Approximate values from a learned model for materials that may not exist (not calculations):

With ML-r2SCAN+rVV10, we obtain for amorphous Zr50Ta26Si17Y7 oxide (remark: a learned potential made the glass) a formation energy of -3.37 eV/atom. With ML-r²SCAN, we obtain for the (102) surface of Mg3AsIr2Pd13 (Amm2) an E_vac − EF of 4.68 eV. With ML-r²SCAN, we obtain for Zn3Y7 (C2/m) an intraband plasma frequency of 1.68 eV. With ML-r2SCAN and HSE06, we obtain for ZnLaSrSbO6 (P2_12_12_1) a static dielectric constant of 18.3. With ML-r²SCAN, we obtain for a Pd2Mg9Ca3(103) slab (Immm) a surface energy of 0.76 J m-2. Calculations on I4/mmm CaO2(001) covered by Pca2_1 ZrO2(100) with ML-r2SCAN+rVV10 with HSE06 band edges yield a VBM of ZrO2 relative to CaO2 of -0.87 eV. Calculations on the Ga–Sc antisite pair in GaScO3 (C2/c) (charge: 0) with ML-r²SCAN yield a formation energy of a close antisite pair of 1.02 eV. With ML-r²SCAN, we obtain for ZnCu2Pd6 (Fmmm) a K0 of 174 GPa. With ML-r2SCAN on a learned potential's paths, we obtain for migration of the Cu interstitial in CuCo2Hf3 (Cmmm) (path: the easiest) a migration energy barrier of 0.32 eV. Calculations on GaFe3V3 (Fd-3m) with ML-r²SCAN yield an estimated bandgap of 0.00 eV. Calculations on F-43m CdSe(110)/Fm-3m MgSe(100) with ML-r2SCAN+rVV10 (remark: this method failed a lab check) yield a W_sep of 0.38 J m-2. With ML-r²SCAN, we obtain for glassy La2O3-ZrO2-CaO-TiO2 (29.9 mol% ZrO2, 22.1 mol% CaO and 18.2 mol% TiO2, balance La2O3) (remark: a learned potential made the glass) a dielectric constant κ (static) of 22.6.